# Predictions of a model fitted to DFT for possibly hypothetical materials (not calculations)

Crystal & Space group & Theory & Direct optical absorption onset E$_{onset}$ at 1 μm⁻¹ [eV] \\
\hline
NiCF$_{6}$ & R$\bar{3}$, No. 148 & ML-r²SCAN+U shifted to the HSE06 gap & 6.69 \\
C$_{5}$H$_{3}$Cl$_{2}$CaI$_{2}$N & C2/c, No. 15 & ML-r²SCAN+rVV10 shifted to the HSE06 gap & 4.07 \\
RbK2VO4 & No. 121 & ML-r²SCAN shifted to the HSE06 gap & 5.54 \\
ordered Li$_{0.5}$Rb$_{0.5}$CoF$_{4}$ & Cmmm, No. 65 & ML-r²SCAN+U shifted to the HSE06 gap & 4.00 \\
K$_{5}$LiGe$_{2}$O$_{7}$ & P2$_{1}$/c, No. 14 & ML-r²SCAN shifted to the HSE06 gap & 5.52 \\
RbTlAl$_{2}$Cl$_{8}$ & R$\bar{3}$, No. 148 & ML-r²SCAN shifted to the HSE06 gap with spin–orbit coupling & 5.82 \\
Rb$_{6}$Ce$_{2}$IrF$_{18}$ & P$\bar{3}$m1, No. 164 & ML-r²SCAN shifted to the HSE06 gap & 2.73 \\
CrCu$_{2}$MoO$_{8}$ & I4$_{1}$/a, No. 88 & ML-r²SCAN shifted to the HSE06 gap & 2.83 \\
RbMnS & Cmcm, No. 63 & ML-r²SCAN+rVV10 shifted to the HSE06 gap & 1.72 \\
FeGaSiO$_{5}$ & Pnma, No. 62 & ML-r²SCAN shifted to the HSE06 gap & 4.01 \\
Rb$_{2}$Be$_{2}$Tl$_{4}$Co$_{4}$Se$_{9}$ & C2/c, No. 15 & ML-r²SCAN+rVV10 shifted to the HSE06 gap & 1.97 \\
Li$_{2}$GaBiSe$_{4}$ & P2/m, No. 10 & ML-r²SCAN shifted to the HSE06 gap with spin–orbit coupling & 1.45 \\
In5Ga5Ag2S16 & R3m & ML-r²SCAN+rVV10 shifted to the HSE06 gap & 1.81 \\
K$_{2}$Cr$_{2}$ThSe$_{6}$ & P$\bar{4}$, No. 81 & ML-r²SCAN+rVV10 shifted to the HSE06 gap & 1.85 \\
RuMoF5 & P21/c & ML-r²SCAN+U shifted to the HSE06 gap & 2.54 \\
MnSeO$_{4}$·H$_{2}$O & C2/c, No. 15 & ML-r²SCAN shifted to the HSE06 gap & 4.34 \\
BiGaWO6 & No. 163 & ML-r²SCAN shifted to the HSE06 gap & 3.29 \\
TlBiSe$_{2}$O$_{7}$ & P2$_{1}$/c, No. 14 & ML-r²SCAN+rVV10 shifted to the HSE06 gap & 4.53 \\
Li$_{2}$Cd$_{3}$(SeO$_{3}$)$_{4}$ & P4mm, No. 99 & ML-r²SCAN shifted to the HSE06 gap & 5.10 \\
C$_{14}$H$_{9}$Cl$_{2}$N$_{3}$O$_{3}$Cr & P$\bar{1}$, No. 2 & ML-r²SCAN+rVV10 shifted to the HSE06 gap & 3.01 \\
CsTl$_{2}$CaCl$_{5}$ & Immm, No. 71 & ML-r²SCAN shifted to the HSE06 gap with spin–orbit coupling & 4.50 \\
Li$_{2}$LaBiS$_{4}$ & P$\bar{1}$, No. 2 & ML-r²SCAN+rVV10 shifted to the HSE06 gap & 2.97 \\
potassium antimony hexafluoride & P4$_{2}$/mcm, No. 132 & ML-r²SCAN shifted to the HSE06 gap & 8.20 \\
C10H6BrNO2 & P-1 & ML-r²SCAN+rVV10 shifted to the HSE06 gap & 2.79 \\